Compound	Symmetry	Case	Functional	Activation barrier for hopping [eV]
LiMgSn2Pd9Pb3	R-3m	Sn migration by the interstitial mechanism, path: the easiest	ML-r²SCAN on a learned potential's paths	0.46
In₅O₆	C2/m, #12	Oᵢ migration, path: the easiest	ML-r²SCAN+rVV10 on a learned potential's paths	1.08
RbUO₂(NO₃)₃	C2/c, #15	rubidium vacancy hopping, ion charge: 1, path: the easiest	ML-r²SCAN on a learned potential's paths	1.20
Ca2BaWO6	P21/c	O migration by the vacancy mechanism, charge: -2, path: the easiest	ML-r²SCAN on a learned potential's paths	0.74
Ca₈Mg₂Rh	C2/m, #12	magnesium vacancy hopping, path: the easiest	ML-r²SCAN on a learned potential's paths	0.76
GeTe	Pnma	Te migration by the vacancy mechanism, charge: -2, path: the easiest	ML-r²SCAN+rVV10 on a learned potential's paths	0.51
MgCd₃Ni₂₈P₈	I4/mmm, #139	Niᵢ migration, path: the easiest	ML-r²SCAN on a learned potential's paths	0.76
BiCoS₃	Cmc2₁, #36	Coᵢ migration, ion charge: 3, path: the easiest	ML-r²SCAN on a learned potential's paths	0.98
La₃YSi₄O₁₃	P1̄, #2	oxygen vacancy hopping, ion charge: -2, path: the easiest	ML-HSE06 on a learned potential's paths	0.76
FeCo2Sn4	C2/m	Sn migration by the vacancy mechanism, path: the easiest	ML-r²SCAN on a learned potential's paths	0.90
Ti₃BeB₅	Cmcm, #63	beryllium vacancy hopping, path: the easiest	ML-r²SCAN on a learned potential's paths	2.42
YAg₃OIBr₃	P4/nmm, #129	silver vacancy hopping, ion charge: 2, path: the easiest	ML-r²SCAN on a learned potential's paths	0.12
RuZn	Pm3̄m, #221	Znᵢ migration, path: the easiest	ML-r²SCAN on a learned potential's paths	0.22
KAgSe	P4/nmm, #129	potassium vacancy hopping, ion charge: 1, path: the easiest	ML-HSE06 on a learned potential's paths	0.35
RbK₂(CO₃)₂	R3̄m, #166	rubidium vacancy hopping, path: the easiest	ML-r²SCAN on a learned potential's paths	0.60
Ag₂ScGaS₄	I4̄, #82	sulfur vacancy hopping, ion charge: -2, path: the easiest	ML-r²SCAN+rVV10 on a learned potential's paths	0.65
C₁₈H₁₅NO₃	P1̄, #2	hydrogen vacancy hopping, ion charge: 2, path: the easiest	ML-HSE06 on a learned potential's paths	0.77
BaBiO(AlO₃)	Pnma, #62	barium vacancy hopping, ion charge: 2, path: the easiest	ML-r²SCAN on a learned potential's paths	2.55
Ce7Be2Te2	Imm2	Be migration by the vacancy mechanism, path: the easiest	ML-r²SCAN on a learned potential's paths	1.64
ZnGeS₂	P3m1, #156	sulfur vacancy hopping, ion charge: -2, path: the easiest	ML-r²SCAN on a learned potential's paths	1.07
Fe2Ge7	Pbam	Ge migration by the vacancy mechanism, path: the easiest	ML-r²SCAN on a learned potential's paths	0.43
Cu₃TaOSe₃	R3m, #160	copper vacancy hopping, ion charge: 1, path: the easiest	ML-HSE06 on a learned potential's paths	0.74
GaPO₄	I4₁/amd, #141	gallium vacancy hopping, ion charge: 3, path: the easiest	ML-HSE06 on a learned potential's paths	1.68
CuRuO₄	Pnc2, #30	oxygen vacancy hopping, path: the easiest	ML-r²SCAN on a learned potential's paths	0.80
Ir₃PdN	Pm3̄m, #221	Nᵢ migration, path: the easiest	ML-r²SCAN on a learned potential's paths	1.72
Tl₅In₃Se₈	P4̄2m, #111	Tlᵢ migration, ion charge: 1, path: the easiest	ML-r²SCAN+rVV10 on a learned potential's paths	0.35
Zn₄Te₃Se	P4̄3m, #215	Seᵢ migration, path: the easiest	ML-HSE06 on a learned potential's paths	0.69
Al8As7P	F-43m	Al migration by the vacancy mechanism, charge: 3, path: the easiest	ML-r²SCAN+rVV10 on a learned potential's paths	1.92
CdZn₇S₈	F4̄3m, #216	Sᵢ migration, path: the easiest	ML-r²SCAN on a learned potential's paths	0.46
CoO₂	Pnma, #62	oxygen vacancy hopping, ion charge: -2, path: the easiest	ML-HSE06 on a learned potential's paths	1.62
Be₃CuNb₂O₉	P6₃/mmc, #194	Beᵢ migration, ion charge: 2, path: the easiest	ML-r²SCAN on a learned potential's paths	1.00
SrCO₃	Pnma, #62	Srᵢ migration, ion charge: 2, path: the easiest	ML-r²SCAN on a learned potential's paths	0.63